To the reader: each result here is what a machine-learned model estimates the named functional would give, not a calculation or measurement. Some random noise has been added.

System: the vacancy–Sb complex (Vac_P–Sb_In) in ZB indium phosphide; functional: ML-HSE06; binding energy (positive if they attract) (between neutral defects): about 2.2 eV.
In ML-HSE06, the trapping energy (energy released when the neutral cluster binds one more neutral interstitial) associated with the Be3V cluster in diamond cubic Si (Fd-3m) with palladium at an interstitial site attached is about 2.9 eV.
Method: ML-r2SCAN; property: segregation energy; structure: a single tantalum interstitial where Ga0.7La0.3O1.5 meets Si(100) (remark: an idealized interface; a learned potential made the glass); value: 0.05 eV.
This section concerns a palladium–ruthenium defect pair (Pd_Ge–Ru_i) in Ge, whose pair binding energy (positive if bound) for neutral pair from neutral constituents in ML-HSE06 is about 1.7 eV.
The best-site segregation energy obtained with ML-r2SCAN for the TixSi1−xO2 (x = 0.8)/SiGe(100) interface with substitutional antimony (remark: an idealized interface; a learned potential made the glass) is -0.21 eV.
Question: For Au on Si's site next to Pd on Si's site in diamond cubic Si (Fd-3m), what is the binding energy (positive if they attract) (between neutral defects) in ML-HSE06? Answer: about 0.63 eV.
Property: relaxed work of separation (impurity left on the energetically preferred surface); system: the Os(0001)-on-GeO2(110) (rutile type) interface carrying aluminum at 7.0 atoms per nm² (remark: not checked against measurements); ML-r2SCAN value: about 1.47 J/m^2.
For interstitial Al next to interstitial Cl in 3C-SiC (F-43m), the pairing energy (neutral pair from neutral constituents, energy cost of separating the pair) at the ML-HSE06 level of theory is 1.0 eV.
ML-r2SCAN predicts the interfacial work of separation for the Os(0001)/B-type pentoxide-type Nb2O5(111) stack with chlorine at an areal density of 7.9 nm^-2 between the layers (remark: not checked against measurements) to be 0.08 J/m^2.
At the ML-r2SCAN+rVV10 level, the work of separation for Ir(001)/bixbyite-type Y2O3(110) with an amount of carbon equivalent to 0.20 ML between film and substrate (remark: this method failed a lab check: a work of adhesion's change between two substrates) is 1.6 J/m^2.
The short answer is that the ML-HSE06 binding energy (positive if they attract) (between neutral defects) for Ga on Si's site next to Te on C's site in 4H-SiC (P63mc) is 3.6 eV.
The short answer is that the ML-r2SCAN solute segregation energy (energy with the dopant at its preferred interface site less that with it in the semiconductor) for the chlorine interstitial at the buried interface of ScPd2Ga-covered Si(100) (remark: an idealized interface) is -2.9 eV.
ML-HSE06 puts the binding energy of the complex (energy released on pairing) for neutral pair from neutral constituents for a strontium–bromine defect pair (Sr_Ge–Br_Si) in zinc-blende SiGe (F-43m, no. 216, ordered arrangement of the alloy atoms) at about 3.2 eV.
ML-r2SCAN energy of segregation (dopant at the optimal interface site minus dopant in the semiconductor) for an interface between Ti5Ge3 (Mn5Si3 type) and SiGe(110) containing tellurium on a host lattice site (remark: an idealized interface): -2.1 eV.
Evaluating the binding energy for the 1NN complex of the nitrogen adatom with the hafnium-on-Mo substitution in 1L MoS2 (remark: all defects neutral) with ML-HSE06 gives about 1.5 eV.
System: an interface holding nitrogen at 11.0 atoms per nm² between TiN(001) and fluorite-type NiSi2(110) (remark: this method has passed no lab check, and failed one on pairs that react); functional: ML-r2SCAN+rVV10; separation energy per unit area (after relaxation, impurity kept on the side that minimizes the energy): 0.5 J/m^2.
Note that the ML-r2SCAN impurity-modified work of separation for TiN(001) on MnP-type PtSi(111) with 8.3 atoms of sulfur per square nanometre where the two meet (remark: not checked against measurements) is about 0.6 J/m^2.
